Estimates from a network trained on simulations for real and hypothetical materials (not calculations).

Zn₀.₈₇₅Mg₀.₁₂₅Se/Ge₀.₈₇₅Sn₀.₁₂₅ heterojunction, (001) orientation, at the in-plane lattice constant of GaAs
functional: ML-HSE06 + SOC
remark: this method failed a lab check
hole barrier from Zn₀.₈₇₅Mg₀.₁₂₅Se into Ge₀.₈₇₅Sn₀.₁₂₅: -1.84 eV

In₀.₁₂₅Al₀.₆₈₇₅Ga₀.₁₈₇₅N/Al₀.₇₅Ga₀.₂₅N heterojunction, (0001) orientation, at the in-plane lattice constant of Al₀.₃₇₅Ga₀.₆₂₅N
functional: ML-HSE06 + SOC
remark: this method failed a lab check
hole barrier from In₀.₁₂₅Al₀.₆₈₇₅Ga₀.₁₈₇₅N into Al₀.₇₅Ga₀.₂₅N: 0.18 eV

In₀.₈₇₅Al₀.₁₂₅P/In₀.₃₁₂₅Al₀.₆₈₇₅As₀.₈₇₅P₀.₁₂₅ heterojunction, (001) orientation, at the in-plane lattice constant of InP
functional: ML-HSE06 + SOC
remark: this method failed a lab check
hole barrier from In₀.₈₇₅Al₀.₁₂₅P into In₀.₃₁₂₅Al₀.₆₈₇₅As₀.₈₇₅P₀.₁₂₅: -0.18 eV

AlAs0.5625Sb0.4375/GaAs on GaAs(001)
functional: ML-HSE06 + SOC
remark: this method failed a lab check
hole barrier from AlAs₀.₅₆₂₅Sb₀.₄₃₇₅ into GaAs: 0.16 eV

InP₀.₈₇₅Sb₀.₁₂₅/CdS₀.₈₁₂₅Se₀.₁₈₇₅ heterojunction, (001) orientation, at the in-plane lattice constant of InP
functional: ML-HSE06 + SOC
remark: this method failed a lab check
hole barrier from InP₀.₈₇₅Sb₀.₁₂₅ into CdS₀.₈₁₂₅Se₀.₁₈₇₅: 1.10 eV

In₀.₅Ga₀.₅P/Al₀.₁₈₇₅Ga₀.₈₁₂₅As₀.₂₅P₀.₇₅ heterojunction, (001) orientation, at the in-plane lattice constant of Al₀.₅₆₂₅Ga₀.₄₃₇₅As
functional: ML-HSE06 + SOC
remark: this method failed a lab check
hole barrier from In₀.₅Ga₀.₅P into Al₀.₁₈₇₅Ga₀.₈₁₂₅As₀.₂₅P₀.₇₅: -0.16 eV

GaAs₀.₆₂₅Sb₀.₃₇₅/Al₀.₃₇₅Ga₀.₆₂₅As₀.₇₅Sb₀.₂₅ heterojunction, (001) orientation, at the in-plane lattice constant of GaSb
functional: ML-HSE06 + SOC
remark: this method failed a lab check
hole barrier from GaAs₀.₆₂₅Sb₀.₃₇₅ into Al₀.₃₇₅Ga₀.₆₂₅As₀.₇₅Sb₀.₂₅: 0.20 eV

Al₀.₆₈₇₅Ga₀.₃₁₂₅As/In₀.₄₃₇₅Ga₀.₅₆₂₅P heterojunction, (001) orientation, at the in-plane lattice constant of InP
functional: ML-HSE06 + SOC
remark: this method failed a lab check
hole barrier from Al₀.₆₈₇₅Ga₀.₃₁₂₅As into In₀.₄₃₇₅Ga₀.₅₆₂₅P: 0.02 eV

AlAs/Al0.6875Ga0.3125As0.6875Sb0.3125 on GaAs(110)
functional: ML-HSE06 + SOC
remark: this method failed a lab check
hole barrier from AlAs into Al₀.₆₈₇₅Ga₀.₃₁₂₅As₀.₆₈₇₅Sb₀.₃₁₂₅: -0.78 eV

In₀.₅Al₀.₁₂₅Ga₀.₃₇₅As/Hg₀.₁₈₇₅Cd₀.₈₁₂₅Se heterojunction, (001) orientation, at the in-plane lattice constant of InP
functional: ML-HSE06 + SOC
remark: this method failed a lab check
hole barrier from In₀.₅Al₀.₁₂₅Ga₀.₃₇₅As into Hg₀.₁₈₇₅Cd₀.₈₁₂₅Se: 0.48 eV

InP/In₀.₉₃₇₅Ga₀.₀₆₂₅P heterojunction, (110) orientation, at the in-plane lattice constant of Zn₀.₇₅Cd₀.₂₅Se
functional: ML-HSE06 + SOC
remark: this method failed a lab check
hole barrier from InP into In₀.₉₃₇₅Ga₀.₀₆₂₅P: 0.01 eV

InAs₀.₉₃₇₅Sb₀.₀₆₂₅/In₀.₈₁₂₅Al₀.₁₈₇₅As₀.₇₅Sb₀.₂₅ heterojunction, (001) orientation, at the in-plane lattice constant of InAs
functional: ML-HSE06 + SOC
remark: this method failed a lab check
hole barrier from InAs₀.₉₃₇₅Sb₀.₀₆₂₅ into In₀.₈₁₂₅Al₀.₁₈₇₅As₀.₇₅Sb₀.₂₅: -0.08 eV

In₀.₁₂₅Ga₀.₈₇₅Sb/Al₀.₉₃₇₅Ga₀.₀₆₂₅As₀.₀₆₂₅Sb₀.₉₃₇₅ heterojunction, (001) orientation, at the in-plane lattice constant of CdSe
functional: ML-HSE06 + SOC
remark: this method failed a lab check
hole barrier from In₀.₁₂₅Ga₀.₈₇₅Sb into Al₀.₉₃₇₅Ga₀.₀₆₂₅As₀.₀₆₂₅Sb₀.₉₃₇₅: 0.51 eV

In₀.₂₅Ga₀.₇₅As/Mg₀.₃₁₂₅Zn₀.₆₈₇₅O heterojunction, (0001) orientation, at the in-plane lattice constant of GaN
functional: ML-HSE06 + SOC
remark: this method failed a lab check
hole barrier from In₀.₂₅Ga₀.₇₅As into Mg₀.₃₁₂₅Zn₀.₆₈₇₅O: 1.33 eV

Si0.59375Ge0.3125Sn0.09375/Si0.28125Ge0.71875 on Si0.875Sn0.125(001)
functional: ML-HSE06 + SOC
remark: this method failed a lab check
hole barrier from Si₀.₅₉₃₇₅Ge₀.₃₁₂₅Sn₀.₀₉₃₇₅ into Si₀.₂₈₁₂₅Ge₀.₇₁₈₇₅: -0.10 eV

Al₀.₅₆₂₅Ga₀.₄₃₇₅As₀.₉₃₇₅P₀.₀₆₂₅/In₀.₃₇₅Al₀.₄₃₇₅Ga₀.₁₈₇₅P heterojunction, (110) orientation, at the in-plane lattice constant of AlAs₀.₃₁₂₅P₀.₆₈₇₅
functional: ML-HSE06 + SOC
remark: this method failed a lab check
hole barrier from Al₀.₅₆₂₅Ga₀.₄₃₇₅As₀.₉₃₇₅P₀.₀₆₂₅ into In₀.₃₇₅Al₀.₄₃₇₅Ga₀.₁₈₇₅P: 0.44 eV

Si₀.₇₁₈₇₅Ge₀.₂₈₁₂₅/Al₀.₇₅Ga₀.₂₅P₀.₈₇₅Sb₀.₁₂₅ heterojunction, (001) orientation, at the in-plane lattice constant of GaAs
functional: ML-HSE06 + SOC
remark: this method failed a lab check
hole barrier from Si₀.₇₁₈₇₅Ge₀.₂₈₁₂₅ into Al₀.₇₅Ga₀.₂₅P₀.₈₇₅Sb₀.₁₂₅: 0.50 eV

Si0.71875Ge0.21875Sn0.0625/In0.25Ga0.75As on GaAs(110)
functional: ML-HSE06 + SOC
remark: this method failed a lab check
hole barrier from Si₀.₇₁₈₇₅Ge₀.₂₁₈₇₅Sn₀.₀₆₂₅ into In₀.₂₅Ga₀.₇₅As: 0.03 eV

In₀.₃₁₂₅Ga₀.₆₈₇₅Sb/Al₀.₅Ga₀.₅As heterojunction, (001) orientation, at the in-plane lattice constant of InP
functional: ML-HSE06 + SOC
remark: this method failed a lab check
hole barrier from In₀.₃₁₂₅Ga₀.₆₈₇₅Sb into Al₀.₅Ga₀.₅As: 1.09 eV

In₀.₂₅Ga₀.₇₅As₀.₄₃₇₅P₀.₅₆₂₅/In₀.₅Al₀.₂₅Ga₀.₂₅As heterojunction, (001) orientation, at the in-plane lattice constant of Al₀.₃₁₂₅Ga₀.₆₈₇₅As
functional: ML-HSE06 + SOC
remark: this method failed a lab check
hole barrier from In₀.₂₅Ga₀.₇₅As₀.₄₃₇₅P₀.₅₆₂₅ into In₀.₅Al₀.₂₅Ga₀.₂₅As: -0.26 eV

In₀.₁₈₇₅Al₀.₆₈₇₅Ga₀.₁₂₅N/Al₀.₃₇₅Ga₀.₆₂₅N heterojunction, (0001) orientation, at the in-plane lattice constant of GaN
functional: ML-HSE06 + SOC
remark: this method failed a lab check
hole barrier from In₀.₁₈₇₅Al₀.₆₈₇₅Ga₀.₁₂₅N into Al₀.₃₇₅Ga₀.₆₂₅N: -0.02 eV

In0.75Al0.25As/In0.625Al0.375As on In0.75Al0.25As(110)
functional: ML-HSE06 + SOC
remark: this method failed a lab check
hole barrier from In₀.₇₅Al₀.₂₅As into In₀.₆₂₅Al₀.₃₇₅As: 0.05 eV

In₀.₄₃₇₅Al₀.₅₆₂₅As/In₀.₃₁₂₅Al₀.₅₆₂₅Ga₀.₁₂₅P heterojunction, (001) orientation, at the in-plane lattice constant of GaAs
functional: ML-HSE06 + SOC
remark: this method failed a lab check
hole barrier from In₀.₄₃₇₅Al₀.₅₆₂₅As into In₀.₃₁₂₅Al₀.₅₆₂₅Ga₀.₁₂₅P: 0.59 eV

CdSe/MgS on ZnSe(001)
functional: ML-HSE06 + SOC
remark: this method failed a lab check
hole barrier from CdSe into MgS: 1.73 eV

Al0.8125Ga0.1875P/InAs on Al0.5625Ga0.4375P(001)
functional: ML-HSE06 + SOC
remark: this method failed a lab check
hole barrier from Al₀.₈₁₂₅Ga₀.₁₈₇₅P into InAs: -1.45 eV

In₀.₁₈₇₅Ga₀.₈₁₂₅As₀.₆₂₅Sb₀.₃₇₅/AlAs₀.₆₂₅P₀.₃₇₅ heterojunction, (110) orientation, at the in-plane lattice constant of GaSb
functional: ML-HSE06 + SOC
remark: this method failed a lab check
hole barrier from In₀.₁₈₇₅Ga₀.₈₁₂₅As₀.₆₂₅Sb₀.₃₇₅ into AlAs₀.₆₂₅P₀.₃₇₅: 0.69 eV

Al₀.₀₆₂₅Ga₀.₉₃₇₅As₀.₀₆₂₅Sb₀.₉₃₇₅/AlAs₀.₈₇₅Sb₀.₁₂₅ heterojunction, (001) orientation, at the in-plane lattice constant of GaAs
functional: ML-HSE06 + SOC
remark: this method failed a lab check
hole barrier from Al₀.₀₆₂₅Ga₀.₉₃₇₅As₀.₀₆₂₅Sb₀.₉₃₇₅ into AlAs₀.₈₇₅Sb₀.₁₂₅: 1.38 eV

AlAs₀.₉₃₇₅P₀.₀₆₂₅/Si₀.₀₉₃₇₅Ge₀.₉₀₆₂₅ heterojunction, (110) orientation, at the in-plane lattice constant of Ge
functional: ML-HSE06 + SOC
remark: this method failed a lab check
hole barrier from AlAs₀.₉₃₇₅P₀.₀₆₂₅ into Si₀.₀₉₃₇₅Ge₀.₉₀₆₂₅: -1.24 eV

MgS/Cd₀.₀₆₂₅Mg₀.₉₃₇₅S₀.₇₅Se₀.₂₅ heterojunction, (001) orientation, at the in-plane lattice constant of GaAs
functional: ML-HSE06 + SOC
remark: this method failed a lab check
hole barrier from MgS into Cd₀.₀₆₂₅Mg₀.₉₃₇₅S₀.₇₅Se₀.₂₅: -0.51 eV

Al₀.₆₂₅Ga₀.₃₇₅P/In₀.₂₅Ga₀.₇₅As₀.₄₃₇₅P₀.₅₆₂₅ heterojunction, (001) orientation, at the in-plane lattice constant of GaAs
functional: ML-HSE06 + SOC
remark: this method failed a lab check
hole barrier from Al₀.₆₂₅Ga₀.₃₇₅P into In₀.₂₅Ga₀.₇₅As₀.₄₃₇₅P₀.₅₆₂₅: -0.44 eV

In0.1875Al0.8125As0.1875Sb0.8125/CdTe on GaSb(001)
functional: ML-HSE06 + SOC
remark: this method failed a lab check
hole barrier from In₀.₁₈₇₅Al₀.₈₁₂₅As₀.₁₈₇₅Sb₀.₈₁₂₅ into CdTe: 0.16 eV

ZnS0.4375Se0.5625/AlAs0.125P0.875 on GaP(001)
functional: ML-HSE06 + SOC
remark: this method failed a lab check
hole barrier from ZnS₀.₄₃₇₅Se₀.₅₆₂₅ into AlAs₀.₁₂₅P₀.₈₇₅: -0.17 eV